compound & symmetry & method & result \\
\hline
HfTeS & R-3m & ML-r2SCAN+rVV10 & shear modulus of elasticity 20.0 GPa \\
Ce$_{7}$SiTe$_{4}$N$_{8}$ & P1 & ML-r2SCAN & incompressibility 79 GPa \\